Rough figures, taken from calculations and perturbed at random.

For diffusion of Nb-site vanadium via Nb vacancies in bcc Nb (Im-3m), the E$_f$^vac at the approximate r²SCAN level of theory is 3.40 eV.
Next is diffusion of Ag-site Nb via Ag vacancies in fcc Ag (Fm-3m), where approximate r²SCAN puts the E$_f$^vac at about 0.21 eV.
According to approximate r²SCAN, the E$_f$^vac for diffusion of Pt-site Ti via Pt vacancies in fcc Pt (Fm-3m) (remark: The lowest form has the vacancy as far from the guest as the definition allows, so they may repel, and be kept together only by the definition) equals 0.8 eV.
For reference, the approximate r²SCAN E$_f$^vac for diffusion of Ni-site Ag via Ni vacancies in fcc Ni (Fm-3m) is 1.82 eV.
Result for diffusion of Ni-site Si via Ni vacancies in fcc Ni (Fm-3m), approximate r²SCAN level, E$_f$^vac: about 1.2 eV.
We consider diffusion of Al-site Sn via Al vacancies in fcc Al (Fm-3m), for which the approximate r²SCAN E$_f$^vac is about 0.91 eV.
As for diffusion of Ru-site Zr via Ru vacancies in hcp Ru (P6$_3$/mmc), the E$_f$^vac with approximate r²SCAN comes out at about 2.88 eV.
Turning to Pt migration by the vacancy mechanism in Al (Fm-3m, fcc, on Al's site, paired with a vacancy of Al), the approximate r²SCAN E$_f$^vac amounts to 1.00 eV.
The value we adopt for the approximate r²SCAN E$_f$^vac of diffusion of W-site Ni via W vacancies in bcc W (Im-3m) is about 3.9 eV.
For a system consisting of Si migration by the vacancy mechanism in Ta (Im-3m, bcc, on Ta's site, paired with a vacancy of Ta), the approximate r²SCAN E$_f$^vac is 2.8 eV.
Within the approximate r²SCAN approximation, the E$_f$^vac for diffusion of Nb-site Ge via Nb vacancies in bcc Nb (Im-3m) takes the value 2.63 eV.
For the E$_f$^vac of diffusion of Ti-site Cu via Ti vacancies in hcp Ti (P6$_3$/mmc), approximate r²SCAN yields about 2.0 eV.
System: diffusion of Pt-site Sn via Pt vacancies in fcc Pt (Fm-3m); functional: approximate r²SCAN; E$_f$^vac: 0.23 eV.
